Surrogate-model predictions

diamond-cubic Ge, substitutional nitrogen atom adjacent to interstitial nickel | ML-DFT-HSE06 | binding energy (N_Ge[+] + Ni_i[0] → (N_Ge-Ni_i)[+], energy released on pairing) 0.4 eV
baddeleyite (O2Zr), cadmium atom occupying a zirconium lattice site adjacent to a phosphorus atom occupying a zirconium lattice site | ML-predicted DFT-HSE06 | binding energy (neutral pair from neutral constituents, energy released on pairing) 4.09 eV